Estimates for ideal, clean interfaces

Within ML-r2SCAN+rVV10, the B2 HoRh(111)/hexagonal Cd(10-11) interface is found to have a separation work of 2.6 J m⁻².

Pm-3n V3Sn(100) on Pm-3m CoGa(111) was studied in ML-r2SCAN+rVV10, where its separation work equals 4.6 J m⁻².

Within ML-r2SCAN+rVV10, P6222 TaGe2(0001) on F-43m InP(111)B (remark: this method failed a lab check: work of separation) is found to have a separation work of 1.8 J m⁻².

Within ML-r2SCAN+rVV10, Pnnm NiSb2(110) on P6/mmm ZrB2(11-20) is found to have a separation work of 3.1 J m⁻².

the orthorhombic PtSi(100)/tetragonal TaO2(101) interface was studied in ML-r2SCAN+rVV10, where its separation work equals 2.1 J m⁻².

the tetragonal MgAs4(100)/tetragonal Cu2ZnGeSe4(001) interface was studied in ML-r2SCAN+rVV10, where its separation work equals 0.7 J m⁻².

Pn-3m SiC2N4(100) on Fm-3m NaI(100) was studied in ML-r2SCAN+rVV10, where its separation work equals 0.4 J m⁻².

Pm-3m LaMg(111) on I4/mcm CuAl2(211) was studied in ML-r2SCAN+rVV10, where its separation work equals 2.3 J m⁻².

the orthorhombic Pd3S(001)/cubic AgBr(111) interface was studied in ML-r2SCAN+rVV10 (remark: this method failed a lab check: work of separation), where its separation work equals 1.4 J m⁻².

Cmmm Nb5B6(010) on Pn-3m SiC2N4(110) was studied in ML-r2SCAN+rVV10 (remark: this method failed a lab check: work of separation), where its separation work equals 2.1 J m⁻².

Within ML-r2SCAN+rVV10, the γ′-Cu3Al(100)/rhombohedral Bi2Te3(0001) interface (remark: this method failed a lab check: work of separation) is found to have a separation work of 0.8 J m⁻².

the chalcopyrite AgInTe2(110)/cubic BP(110) interface was studied in ML-r2SCAN+rVV10, where its separation work equals 0.8 J m⁻².

Within ML-r2SCAN+rVV10, the tetragonal Sr4P2O(110)/rhombohedral InSe(0001) interface is found to have a separation work of 0.4 J m⁻².

Within ML-r2SCAN+rVV10, P63/mmc ZrNi3(0001) on Fm-3m Au(110) is found to have a separation work of 3.2 J m⁻².

Ir(111)/VB(101) (CrB type) was studied in ML-r2SCAN+rVV10 (remark: this method has passed no lab check, and failed one on pairs that react), where its ideal work of separation (W_sep) equals 4.6 J m⁻².

P63/mmc Ti3Al(0001) on P3121 GaPO4(0001) was studied in ML-r2SCAN+rVV10 (remark: this method failed a lab check: work of separation), where its separation work equals 2.9 J m⁻².

F-43m CdTe(110) on P-43m Cu3NbS4(110) was studied in ML-r2SCAN+rVV10, where its separation work equals 0.6 J m⁻².

Within ML-r2SCAN+rVV10, the monoclinic Co2Al9(001)/tetragonal SnF4(001) interface (remark: this method failed a lab check: work of separation) is found to have a separation work of 1.7 J m⁻².

Within ML-r2SCAN+rVV10, the monoclinic CoGe(100)/rhombohedral SrSn2As2(0001) interface is found to have a separation work of 1.3 J m⁻².

Within ML-r2SCAN+rVV10, the hexagonal Hf(0001)/hexagonal Pd2Si(0001) interface is found to have a separation work of 4.4 J m⁻².

the hexagonal AuSn(0001)/cubic TaC(100) interface was studied in ML-r2SCAN+rVV10, where its separation work equals 1.6 J m⁻².

Within ML-r2SCAN+rVV10, the orthorhombic PtSi(011)/tetragonal Y2BiO2(101) interface is found to have a separation work of 1.7 J m⁻².

the CrB-type NiB(010)/L10 NbIr(110) interface was studied in ML-r2SCAN+rVV10, where its separation work equals 4.3 J m⁻².

Within ML-r2SCAN+rVV10, the cubic Pd13Te3(111)/cubic LuRh2(111) interface is found to have a separation work of 4 J m⁻².

Within ML-r2SCAN+rVV10, the α-GaGeTe(0001)/tetragonal SrWO4(101) interface is found to have a separation work of 0.3 J m⁻².

Within ML-r2SCAN+rVV10, the α-V2C(110)/SiO2(001) (I-42d) interface (remark: this method failed a lab check: work of separation) is found to have a separation work of 3.3 J m⁻².

Within ML-r2SCAN+rVV10, the hexagonal SrAg5(10-10)/monoclinic Nb6C5(11-1) interface is found to have a separation work of 2.3 J m⁻².

Within ML-r2SCAN+rVV10, the cubic Li2Se(110)/γ-Sr2GeSe4(010) interface is found to have a separation work of 0.7 J m⁻².

R-3c Ga2O3(01-12) on C2/c LaNbO4(110) was studied in ML-r2SCAN+rVV10, where its separation work equals 1.3 J m⁻².

Within ML-r2SCAN+rVV10, P63/mmc NbSe2(0001) on F-43m YNiBi(110) (remark: this method failed a lab check: work of separation) is found to have a separation work of 1.2 J m⁻².

Within ML-r2SCAN+rVV10, Fd-3m Pd13Te3(111) on I4/mmm In(101) is found to have a separation work of 3 J m⁻².

Within ML-r2SCAN+rVV10, Os(0001)/Sc-terminated ScB2(0001) (aluminium diboride type) (remark: this method has passed no lab check, and failed one on pairs that react) is found to have an ideal work of separation (W_sep) of 4.7 J m⁻².